Learned estimates of DFT results for real and hypothetical materials (not first-principles results).

According to ML-r²SCAN, the ErMnAl (211) surface (Imma) has a work function of 3.65 eV.

At the ML model of a learned potential level, amorphous Si93Sr7 oxynitride with 22% N shows a density of 2.60 g/cm³.

At the ML-r2SCAN+rVV10 level, the RhTe2–ML WSSe (S side down) interface shows a unrelaxed work of separation of 0.31 J/m².

According to ML-r2SCAN+rVV10, amorphous C73Co27 at 2.583 g/cm³ (remark: a learned potential made the glass) has a formation energy of 0.50 eV/atom.

At the ML-r2SCAN+rVV10 level, Sr (111)/TaN-terminated Ta2N (11−21) (ε-Fe2N type) (remark: this method failed a lab check) shows a work of separation of 1.74 J/m².

According to ML-r²SCAN, NaAg15Al16Se8S24 (P1) has an electronic permittivity of 5.36.

At the ML-r2SCAN+rVV10 level, non-crystalline ZnGaGe (atomic ratio Zn:Ga:Ge = 72:17:11) (remark: a learned potential made the glass) shows a density of 6.29 g/cm³.

According to ML-r²SCAN, Se as a dilute alloying solute in iridium (I4_1/amd) has a heat of solution from its element of 2.86 eV.

At the ML-r²SCAN level, non-crystalline NbZrB (atomic ratio Nb:Zr:B = 74:15:11) (remark: a learned potential made the glass) shows a density of 7.71 g/cm³.

According to ML-r2SCAN+rVV10 with HSE06 band edges, the tetragonal CuAu (110)/orthorhombic BaSiN2 (010) contact (remark: this method failed a lab check) has an electron barrier of 3.77 eV.

At the ML-r2SCAN+rVV10 level, the TiNbTe4 bilayer (remark: this method failed a lab check) shows a work of separation of 0.371 J/m².

At the ML model of a dielectric-dependent hybrid + SOC level, the β-AlGaO3/β-Al0.75In0.5Ga0.75O3 heterojunction, pseudomorphic on β-Ga2O3(010) (remark: this method failed a lab check) shows a hole barrier from the first layer into the second of -0.05 eV.

According to ML-r²SCAN, PbPd3O6 (Cmmm) has a shear modulus of 56 GPa.

At the ML-r2SCAN+rVV10 level, amorphous As63Sn15S22 (remark: a learned potential made the glass) shows a density of 4.72 g/cm³.

According to ML-HSE06 + SOC, In0.1875Al0.6875Ga0.125N/In0.25Al0.75N on GaN(10−10) (remark: this method failed a lab check) has a hole barrier from the first layer into the second of -0.09 eV.

At the ML-r2SCAN+rVV10 level, AuAl4 (I4/m) shows a bulk modulus of 108 GPa.

According to ML-r²SCAN, LaY(AsO4)2 (I-4) has an estimated band gap of 4.77 eV.

At the ML-r2SCAN+rVV10 with HSE06 band edges level, the NbC (100)–ML SnS2 interface (remark: this method failed a lab check) shows an electron barrier of 0.14 eV.

According to ML-r2SCAN+rVV10, monolayer MoSi2N4 on Zn(10-10) has a unrelaxed work of separation of 0.34 J/m².

At the ML-r2SCAN with HSE06's shift level, glassy Si–Sr–Ba–O–N (21.8 at.% Si, 13 at.% Sr, 7.1 at.% Ba, 47.1 at.% O and 11 at.% N) (remark: a learned potential made the glass; this method failed a lab check) shows an estimated Tauc gap of 4.76 eV.

At the ML-r²SCAN level, glassy Si–Ta–O (32.17 at.% Si, 1 at.% Ta and 66.83 at.% O) (remark: a learned potential made the glass) shows an estimated gap with tail states of 5.06 eV.

At the ML-r²SCAN level, RuO2 on AlN(000-1) shows an interface energy of -3.40 J/m².

According to ML-r²SCAN, a dilute Mn solute in Au (Fm-3m) has a heat of solution from its element of -0.88 eV.

At the ML-r2SCAN+U level, MgNi4O8 (R-3m) (remark: without LO-TO splitting) shows a highest zone-center phonon of 656 cm⁻¹.